Surrogate-model predictions

| crystal | theory | remark | ideal work of separation [J m-2] |
|---|---|---|---|
| ZrB2(10-11) [P6/mmm] grown on FeSi(110) [P2_13] | estimated r2SCAN+rVV10 | this method failed a lab check: work of separation | 3.5 |